Task: estimate the ML-PBEsol result for the (0001) surface of Zr6Hg6C5 (P-6m2).
Answer: electron work function 4.33 eV

Task: estimate the ML-r2SCAN+rVV10 result for C4H14Cl4N2Np (#14).
Answer: estimated electronic band gap 1.75 eV

Q: What does ML-r2SCAN+rVV10 give for Dy4Ge9Pb3Se18 (C2/m)?
A: The hole effective mass m_h* is 0.49 m0.

Q: What does ML-r2SCAN give for ErPd4In (#216)?
A: The room-temperature resistivity is 39.0 μΩ-cm.

Q: What does ML-r2SCAN give for the neutral O vacancy in SnTi2O6 (#1) (μ_O at the O-rich limit)?
A: The energy of formation is 3.89 eV.

Q: What does ML-r2SCAN+rVV10 with HSE06 band edges give for the 1L-GeS/HfTe2 interface (remark: this method failed a lab check)?
A: The n-type Schottky barrier is 1.72 eV.

Task: estimate the ML-r2SCAN+rVV10 result for RuAl(110) on AlF3(10−10) (rhombohedral trifluoride structure) (remark: this method failed a lab check).
Answer: interface separation energy 0.30 J/m^2

Task: estimate the ML-r2SCAN result for AgMg2AlS4 (I-42m).
Answer: effective mass of electrons 0.274 m0

Q: What does an ML model of a dielectric-dependent hybrid + spin-orbit coupling give for the interface of β-Al0.5In0.5GaO3 with β-Al1.5In0.25Ga0.25O3, pseudomorphic on β-Al0.75Ga1.25O3(001) (remark: this method failed a lab check)?
A: The E_v(β-Al0.5In0.5GaO3) - E_v(β-Al1.5In0.25Ga0.25O3) is 0.58 eV.

Q: What does ML-r2SCAN+U give for the (100) face of FeNbO4 (#12) (from the bulk band edges)?
A: The ionization potential (IP) is 9.47 eV.

Q: What does ML-HSE06 + spin-orbit coupling give for the interface of In0.5625Ga0.4375As0.5P0.5 with In0.1875Al0.8125As0.5625Sb0.4375, pseudomorphic on GaAs0.375Sb0.625(001) (remark: this method failed a lab check)?
A: The E_v(In0.5625Ga0.4375As0.5P0.5) - E_v(In0.1875Al0.8125As0.5625Sb0.4375) is -0.10 eV.

Task: estimate the ML-HSE06 + spin-orbit coupling result for the interface of AlGaP (Al fraction 0.75) with AlAsP (P fraction 0.5625), pseudomorphic on GaAs(001) (remark: this method failed a lab check).
Answer: E_v(Al0.75Ga0.25P) - E_v(AlAs0.4375P0.5625) 0.00 eV